MnSnSb in P3m1 was studied in ML-r²SCAN+rVV10, where its density equals 7.0 g/cm³. MgCu6Ge2P6 in P3m1 was studied in ML-HSE06, where its density equals 5.0 g/cm³. Sr2ZrMoO6 (strontium zirconium molybdenum oxide) in C2 was studied in ML-r²SCAN+U, where its density equals 5.7 g/cm³. Within ML-r²SCAN+rVV10, CrCuLa2Se4S in Pnma is found to have a density of 6.1 g/cm³.